ThNI (R3m) by ML-HSE06+D3 → estimated VBM–CBM gap 3.2 eV
AlBiTe₃ (R3m) by ML-HSE06 with spin-orbit coupling → estimated VBM–CBM gap 0.6 eV
Si₁₀H₁₀Cl₆N₂O₂U (P1̄) by ML-HSE06 → estimated VBM–CBM gap 2.6 eV
Mn2O2(TeO3) (P21/c) by ML-HSE06 → estimated VBM–CBM gap 2.9 eV
Tl₂NbF₆ (P4₂/mnm) by ML-HSE06 → estimated VBM–CBM gap 2.3 eV
FeNi₂TeSe₃ (P6̄m2) by ML-HSE06 → estimated VBM–CBM gap 0.0 eV
YHfSb (P4/nmm) by ML-HSE06 with spin-orbit coupling → estimated VBM–CBM gap 0.0 eV
Sr₃OsAs₅O₁₈ (R32) by ML-HSE06 → estimated VBM–CBM gap 2.6 eV
Ra₄AtI₇ (P4₂/mcm) by ML-HSE06 → estimated VBM–CBM gap 4.2 eV
AgAsS₂ (C2/c) by ML-HSE06 → estimated VBM–CBM gap 2.2 eV
K₆Rb₃Ta₃Te₈S₄ (Cc) by ML-HSE06 → estimated VBM–CBM gap 2.3 eV
CaCdHf₂O₆ (P2₁/m) by ML-GW (G0W0 from r2SCAN) → estimated VBM–CBM gap 5.4 eV
Ba₆InGa₂Sb₁₂ (Cm) by ML-HSE06 → estimated VBM–CBM gap 0.0 eV
Na₃Hf₁₃UN₁₇ (Amm2) by ML-HSE06 → estimated VBM–CBM gap 0.0 eV
ordered SrSb₀.₅As₀.₅ (P6₃/mmc) by ML-HSE06 → estimated VBM–CBM gap 0.3 eV
ZnLa₂Se₄ (Fd3̄m) by ML-G0W0 with spin-orbit coupling → estimated VBM–CBM gap 1.4 eV
CuPdO3 (P-1) by ML-HSE06 → estimated VBM–CBM gap 2.1 eV
La₂CuPd₃Pt₂Rh₂ (R3m) by ML-HSE06 → estimated VBM–CBM gap 0.0 eV
Co(NO₃)(OH)·H₂O (Pbca) by ML-HSE06 → estimated VBM–CBM gap 4.2 eV
Ba2GeMo3Cl18 (P-1) by ML-HSE06 → estimated VBM–CBM gap 1.4 eV
LaP₅O₁₄ (P2₁/c) by ML-QSGW → estimated VBM–CBM gap 10.8 eV
Sr₅CrN₅ (Pbcm) by ML-HSE06 → estimated VBM–CBM gap 0.9 eV
C₁₀H₄Cl₂N₂Os (P1̄) by ML-HSE06 → estimated VBM–CBM gap 2.3 eV
Rb₃U₃Ag₃Sb₂Se₁₂ (P1̄) by ML-HSE06 → estimated VBM–CBM gap 1.7 eV